The following values are all machine-learning estimates of the named functional's results, rather than calculations or measurements. Some random noise has been added.

ML-predicted HSE06 predicts the neutral-pair binding energy for Br on the As sublattice with one Cr atom in an interstitial position as its nearest neighbour in GaAs to be 0.4 eV.
The relaxed work of separation (cost per unit area of detaching the film, with the impurity on the more favourable face) that ML-predicted r2SCAN assigns to the In(101)/zircon-type ScPO4(100) junction incorporating 2.6e14 atoms/cm² of F (remark: not checked against measurements) is about 0.4 J/m2.
With the ML-predicted HSE06 functional, the binding energy (drop in energy from two distant neutral defects to one neutral pair) for a single Si atom replacing Be with one Cl atom in an interstitial position as its nearest neighbour in BeO works out to 5.0 eV.
Question: For a complex of an extra C atom between lattice sites and P at a site normally held by Cu at nearest-neighbour separation in cuprite Cu2O (remark: all defects neutral), what is the defect-pair binding energy in ML-predicted HSE06? Answer: 1.5 eV.
Here the relaxed film-substrate work of separation for the Cd(0001)-on-B-ended aluminium diboride-type NbB2(0001) interface carrying B at 8.6 atoms per nm² (remark: this method has passed no lab check, and failed one on pairs that react) is given by ML-predicted r2SCAN+rVV10 as about 1.31 J/m2.
